Output of a DFT surrogate for real and hypothetical materials (not first-principles results).

Calculations on BaPdAl3 (space group No. 107) with ML-r2SCAN yield a plasma energy of 4.76 eV.